Surrogate-model predictions

hafnium oxide HfO2 (Pca2_1), C_O–K_i complex by surrogate DFT-HSE06 (remark: shallow levels aren't counted) → transition level above valence band (-1/-3) 5.9 eV
zinc-blende CSi, Be_i–O_i complex by estimated DFT-HSE06 (remark: shallow levels aren't counted) → transition level above valence band (+2/0) 2.13 eV